Please note that all values here are machine-learned estimates of the indicated method's results, not actual calculations or measurements. Some random noise has been added.

We consider the Ba(110)/MgSiN2(100) (β-NaFeO2 structure) interface after the addition of N at an areal density of 9.4 nm^-2 (remark: not checked against measurements), for which the ML-predicted r2SCAN relaxed adhesion energy (work per area to split the interface, minimized over which surface keeps the impurity) is 0.7 J/m2.
Evaluating the interfacial work of separation (both surfaces relaxed, impurity retained by the one that binds it more strongly) for a film of Os(0001) on corundum-type Al2O3(0001) with 0.15 ML of B at the interface (remark: not checked against measurements) with ML-predicted r2SCAN gives 1.3 J/m2.
The value we adopt for the ML-predicted r2SCAN+rVV10 work of adhesion (energy per area to part the interface into relaxed surfaces, leaving the impurity where the energy is lower) of Sb(0001)/S-ended Ti2SC(0001) (211 MAX structure) with 2.8e14 B atoms per square centimetre between film and substrate (remark: this method has passed no lab check, and failed one on pairs that react) is 0.48 J/m².
The table lists the ML-predicted r2SCAN+rVV10 work of adhesion (energy per area to part the interface into relaxed surfaces, leaving the impurity where the energy is lower) for an overlayer of Cr(110) on rock salt-type KCl(110) with Ti at 3.6 atoms per nm² at the buried interface (remark: this method failed a lab check: a work of adhesion's change between two substrates) as 1.0 J/m².
Q: What is the ML-predicted r2SCAN work of separation (relaxed separated slabs minus the joined interface, per unit area, with the impurity on its preferred side) for Au(001) bonded to LiTaO3(10-10) (lithium niobate structure) with a sheet density of 5.7e14 B atoms per cm² in between (remark: not checked against measurements)? A: 0.4 J/m².
Question: For Re(0001) on β-silicon nitride-type Si3N4(0001) with 10.0 atoms of B per square nanometre between them (remark: not checked against measurements), what is the relaxed separation work (lower of the values for leaving the impurity on the film or on the substrate) in ML-predicted r2SCAN? Answer: about 3.2 J/m2.
If you need the relaxed work of separation (impurity left on the energetically preferred surface) for Mo(110) on Ta3N5(110) (pseudobrookite structure) with 0.38 ML of Cl where the two meet (remark: this method failed its lab check), ML-predicted r2SCAN+rVV10 gives about 0.5 J/m2.
The work of separation obtained with ML-predicted r2SCAN for Ga(010)/polar orthorhombic hafnia-type ZrO2(110) with 6.3 H atoms per square nanometre between film and substrate (remark: not checked against measurements) is about 0.5 J/m2.
The relaxed film-substrate work of separation that ML-predicted r2SCAN assigns to a layer of Pt(111) on a substrate of rutile-type GeO2(101) with 3.2e14 Cr atoms per square centimetre sandwiched between them (remark: not checked against measurements) is about 1.32 J/m².
According to ML-predicted r2SCAN+rVV10, the work of adhesion (energy per area to part the interface into relaxed surfaces, leaving the impurity where the energy is lower) for a film of Sb(0001) on Sr-ended cubic perovskite-type SrMoO3(001) with a sheet density of 1.1e15 S atoms per cm² at the interface (remark: this method has passed no lab check, and failed one on pairs that react) equals 0.5 J/m2.
The film-substrate work of separation (including relaxation, with the impurity remaining on the surface where it is more stable) that ML-predicted r2SCAN assigns to the W(110)/ZrO2(101) (tetragonal zirconia structure) boundary decorated with Si at 2.9 atoms per nm² (remark: not checked against measurements) is 1.0 J/m².
The ML-predicted r2SCAN value of the separation energy per unit area (after relaxation, impurity kept on the side that minimizes the energy) for a layer of Nb(110) on a substrate of BaO-ended BaTiO3(001) (cubic perovskite structure) with 13.7 atoms of O per square nanometre sandwiched between them (remark: not checked against measurements) is about 0.59 J/m².
Evaluating the relaxed work of separation (impurity left on the energetically preferred surface) for the interface between Ta(110) and ZrO2-ended BaZrO3(001) (cubic perovskite structure) containing a sheet density of 1.1e15 B atoms per cm² (remark: this method failed a lab check: a work of adhesion's change between two substrates) with ML-predicted r2SCAN+rVV10 gives 1.7 J/m².
